Task: estimate the ML-r²SCAN+U+rVV10 shifted to the HSE06 gap result for Cu1 Fe3 H12 Li2 N6 O9 in #15.
Answer: direct-transition absorption coefficient α(589 nm) 0 per μm

Q: What does ML-r²SCAN+rVV10 give for Ba$_{3}$MgPaS$_{6}$ (barium magnesium protactinium sulfide) in #167?
A: The F$_{vib}$(1000 K) is -404 meV per atom.

Task: estimate the ML-r²SCAN+U shifted to the HSE06 gap result for Sc$_{4}$TlCo$_{3}$F$_{24}$ (scandium thallium cobalt fluoride) in #2.
Answer: n(0) 1.55

Q: What does ML-r²SCAN+rVV10 shifted to the HSE06 gap give for Mn12H24CoN18O10 in P-1?
A: The optical birefringence at 589 nm is 0.6.

Q: What does ML-r²SCAN shifted to the HSE06 gap give for CsNiF$_{3}$ (cesium nickel fluoride) in #140?
A: The n(0) is 1.57.

Q: What does ML-r²SCAN+rVV10 with HSE06 band edges give for substitutional tin on the indium site (Sn$_{In}$) in ordered In$_{0.875}$Ga$_{0.125}$As in #216 (at the chemical potential limit most favorable to the defect) (remark: further charges may be stable)?
A: The defect formation energy at the valence band maximum (q = 0) is -0.1 eV.

Q: What does ML-r2SCAN meta-GGA give for F1 O4 Sc1 Se1 in #2?
A: The F$_{vib}$(1000 K) is -213 meV per atom.

Task: estimate the ML-r²SCAN+rVV10 shifted to the HSE06 gap result for Li$_{2}$MgH$_{4}$ (lithium magnesium hydride) in #91.
Answer: theoretical maximum power conversion efficiency of a 0.5 μm thick solar cell from direct absorption 0 %

Task: estimate the ML-r2SCAN meta-GGA result for PtAgSb$_{2}$ (platinum silver antimonide) in #164.
Answer: resistivity–mean free path product (ρλ) 15 ×10⁻¹⁶ Ω m²

Q: What does ML-r2SCAN meta-GGA give for the Pd-Ag-Cu compound PdAg$_{4}$Cu$_{2}$ in #65?
A: The reflectivity for light of wavelength 633 nm is 71 %.

Task: estimate the ML-r²SCAN shifted to the HSE06 gap result for As1 C1 F1 O3 in #189.
Answer: birefringence Δn at long wavelengths 0.19

Q: What does ML-r2SCAN meta-GGA give for As4 Be1 Ge2 Mg1 in #82 (for T = 300 K)?
A: The lattice thermal conductivity κ$_{L}$ for 100 nm grains is 9 W/m-K.